Machine-learning estimates, not calculations

We ran surrogate HSE06 on Cu on Zr's site next to O on Zr's site in monoclinic ZrO2 in P21/c (remark: shallow levels aren't counted) and found that its transition level above valence band (-5/-7) is 4.74 eV.
We ran ML-estimated HSE06 on Lu on Hf's site next to interstitial N in monoclinic HfO2 in P21/c (remark: shallow levels aren't counted) and found that its transition level above valence band (+2/+1) is 1.25 eV.